Surrogate-model predictions for real and hypothetical materials (not calculations).

ML-r²SCAN predicts that a Ru₄TaOs₅(105) slab in P4/mmm has a work function of 5.0 eV. ML-r²SCAN predicts that a MgRhPdSb(331) slab in F4̄3m has a work function of 4.1 eV. ML-GGA-PBEsol predicts that a V₃SiOs(130) slab in Cmcm has a work function of 4.7 eV. ML-r²SCAN predicts that an Y₆Ag₅Te(010) slab in Cmmm has a work function of 3.3 eV. ML-r²SCAN gives the (013) surface of La5Ir5Pd2Rh3 in Imma a work function of 3.2 eV. ML-r²SCAN predicts that the (001) surface of TaGaC in Cmce has a work function of 4.1 eV. ML-r²SCAN predicts that the (2-1-12) surface of Ta4Mo9 in P-31m has a work function of 4.2 eV. ML-r²SCAN+rVV10 gives a Sc₃AsTe₃(100) slab in P2₁/m a work function of 5.0 eV. ML-r²SCAN gives a Gd₃InN(100) slab in Pm3̄m a work function of 3.0 eV. ML-r²SCAN predicts that the (010) surface of VFe3 in Cmcm has a work function of 4.7 eV. ML-r²SCAN gives a Zr₃TiB₂AuC₂(101̄1) slab in P6₃/mmc a work function of 3.6 eV. ML-r²SCAN gives a Ta₇Al₇GePt(101̄0) slab in P6̄m2 a work function of 4.4 eV.